A fitted model's guesses for possibly hypothetical materials

Compound	Symmetry	Method	Remark	Result
K2WO2F4	C2/c	ML-r2SCAN meta-GGA	-	shear elastic modulus 13.3 GPa
monoclinic ULi2S3	C2/m	ML-r2SCAN meta-GGA	-	K_0 43.1 GPa
P63/mmc Mg(10-10) on I-42d CdSnP2(100)	-	ML-r²SCAN+rVV10	this method failed a lab check	work of separation 1.38 J/m²
triclinic VLi2RbSe3S	P1	ML-r2SCAN meta-GGA	-	r2SCAN high-frequency relative permittivity 4.49
non-crystalline germanium-arsenic-selenium (25 at.% Ge, 8 at.% As and 67 at.% Se)	-	an ML model of a learned potential	-	mass density 3.95 g/cm^3
orthorhombic V3Sc2Cl3O9	Cmc21	ML-r²SCAN+rVV10	-	estimated bandgap energy 2.30 eV
Sn-doped Ag at 600 K	-	ML-r2SCAN meta-GGA	-	free energy of grain boundary segregation -0.14 eV
hexagonal GaAgSeTe	P63cm	ML-r²SCAN+rVV10	-	effective mass of electrons 0.082 m₀